# Surrogate-model predictions for materials that may not exist (not simulated directly)

the a-Hf₂P₂O₉–Ge interface was studied in ML-r2SCAN with hybrid band edges (remark: a learned potential made the glass; this method failed a lab check), where its electron barrier equals 3.8 eV.

Within ML-r2SCAN with hybrid band edges, the a-Si₀.₈Tm₀.₂O₁.₉–GaN interface (remark: a learned potential made the glass; this method failed a lab check; 4f levels left out) is found to have an electron barrier of 3.6 eV.

Within ML-r2SCAN with hybrid band edges, the a-Sr₀.₆Pr₀.₄O₀.₈₇N₀.₂₂–GaN interface (remark: a learned potential made the glass; this method failed a lab check; 4f levels left out) is found to have an electron barrier of 0.4 eV.

the a-Ba₀.₇Al₀.₃O₀.₉₉N₀.₁₁–Si interface was studied in ML-r2SCAN with hybrid band edges (remark: a learned potential made the glass; this method failed a lab check), where its electron barrier equals 1.0 eV.

Within ML-r2SCAN with hybrid band edges, amorphous Ti0.8Be0.2O1.8 on Ge (remark: a learned potential made the glass; this method failed a lab check) is found to have an electron barrier of 1.2 eV.

Within ML-r2SCAN with hybrid band edges, the a-Be₀.₅La₀.₅O₁.₀₇N₀.₁₂–GaN interface (remark: a learned potential made the glass; this method failed a lab check) is found to have an electron barrier of 1.6 eV.

the a-TiO₁.₇₁N₀.₁₉–single-layer MoS₂ interface was studied in ML-r2SCAN with hybrid band edges (remark: a learned potential made the glass; this method failed a lab check), where its electron barrier equals 0.3 eV.

the a-Hf₀.₇Tb₀.₃O₁.₈₅–GaN interface was studied in ML-r2SCAN with hybrid band edges (remark: a learned potential made the glass; this method failed a lab check; 4f levels left out), where its electron barrier equals 1.8 eV.

Within ML-r2SCAN with hybrid band edges, the a-Lu₂Sr₂O₇–4H-SiC interface (remark: a learned potential made the glass; this method failed a lab check) is found to have an electron barrier of -0.1 eV.

Within ML-r2SCAN with hybrid band edges, amorphous ZrO2 on SiGe (remark: a learned potential made the glass; this method failed a lab check) is found to have an electron barrier of 1.5 eV.

Within ML-r2SCAN with hybrid band edges, the a-Al₀.₈Ba₀.₂O₁.₄–single-layer WSe₂ interface (remark: a learned potential made the glass; this method failed a lab check) is found to have an electron barrier of 2.2 eV.

Within ML-r2SCAN with hybrid band edges, the a-Mg₀.₆Sc₀.₄O₁.₂–Si interface (remark: a learned potential made the glass; this method failed a lab check) is found to have an electron barrier of 1.7 eV.

Within ML-r2SCAN with hybrid band edges, the a-Ge₀.₆Ga₀.₄O₁.₈–Ge interface (remark: a learned potential made the glass; this method failed a lab check) is found to have an electron barrier of 0.9 eV.

Within ML-r2SCAN with hybrid band edges, amorphous Ta0.8Ge0.2O2.06N0.23 on 4H-SiC (remark: a learned potential made the glass; this method failed a lab check) is found to have an electron barrier of 0.3 eV.

Within ML-r2SCAN with hybrid band edges, the a-ErTaO₄–single-layer MoS₂ interface (remark: a learned potential made the glass; this method failed a lab check; 4f levels left out) is found to have an electron barrier of 2.2 eV.

the a-Al₀.₇Nb₀.₃O₁.₈–4H-SiC interface was studied in ML-r2SCAN with hybrid band edges (remark: a learned potential made the glass; this method failed a lab check), where its electron barrier equals 0.3 eV.